These calculated values have been blurred a little, so none is exact

crystal; space group; system; theory; binding energy of the complex formed via W_Hf(0) + v_O(+2) → W_Hf–v_O(+2) [eV]
monoclinic HfO2; P21/c; vacant oxygen site beside substitutional tungsten on the hafnium sublattice; approximate HSE06; 0.24